{"compound": "La₃BeInS₇ (lanthanum beryllium indium sulfide)", "space_group": "P6₃, #173", "system": "La_Be center", "method": "ML-HSE06", "remark": "further charges may be stable", "ε(0/-) − Ev [eV]": 2.63}